Output of a DFT surrogate (not simulated directly):

Task: estimate the ML-HSE06 result for MgMnP2O7 (#2).
Answer: average volume per atom 11.1 Å³ per atom

Q: What does ML-r2SCAN+rVV10 give for CaYBaSbO6 (#38)?
A: The average volume per atom is 14.0 Å³ per atom.